# Estimates from a network trained on simulations (not first-principles results)

Q: What does ML-DFT (r2SCAN) give for the a-Al₂O₃/Sb₃Ru interface, with 4.5 interfacial O atoms per nm² (remark: a learned potential made the glass; this method failed a lab check)?
A: The metal gate effective work function is 5.23 eV.